* K2InI6 (space group #2): ML-r2SCAN+rVV10 shifted to the HSE06 gap direct absorption edge (α = 10 μm⁻¹) 2.34 eV
* AcRhO4 (space group #88): ML-r2SCAN+U shifted to the HSE06 gap direct absorption edge (α = 10 μm⁻¹) 1.93 eV
* Ag2CuVTe4 (space group #70): ML-r2SCAN+rVV10 shifted to the HSE06 gap direct absorption edge (α = 10 μm⁻¹) 1.51 eV
* SrY2F8 (space group P4/mmm): ML-r2SCAN shifted to the HSE06 gap direct absorption edge (α = 10 μm⁻¹) 10.10 eV
* C7H4F2O2 (space group #14): ML-r2SCAN+rVV10 shifted to the HSE06 gap direct absorption edge (α = 10 μm⁻¹) 4.11 eV
* C6H15BrN2S (space group #2): ML-r2SCAN+rVV10 shifted to the HSE06 gap direct absorption edge (α = 10 μm⁻¹) 4.99 eV
* Sr3AlP3 (space group #64): ML-r2SCAN+rVV10 shifted to the HSE06 gap direct absorption edge (α = 10 μm⁻¹) 2.66 eV
* K2TeI6 (space group #128): ML-r2SCAN+rVV10 shifted to the HSE06 gap direct absorption edge (α = 10 μm⁻¹) 2.42 eV